Machine-learning estimates, not calculations

- polar orthorhombic HfO2 [Pca2_1], lithium in an interstitial position neighboring vanadium in an interstitial position: ML-HSE binding energy (positive if they attract) (Li_i(+1) + vanadium_i(-2) → Li_i–vanadium_i(-1)) 0.79 eV
- 3C-SiC, Zn_{Si}-O_{i} complex: estimated HSE binding energy (positive if they attract) (Zn_Si(-1) + O_i(0) → Zn_Si–O_i(-1)) 0.88 eV
- β-Ga2O3, Lu_{Ga}-Na_{Ga} complex: surrogate HSE binding energy (positive if they attract) (Lu_Ga(0) + Na_Ga(-1) → Lu_Ga–Na_Ga(-1)) 0.15 eV
- wurtzite GaN [P6_3mc], Hf_{Ga}-S_{N} complex: surrogate HSE binding energy (positive if they attract) (Hf_Ga(+1) + S_N(+1) → Hf_Ga–S_N(+2)) -0.75 eV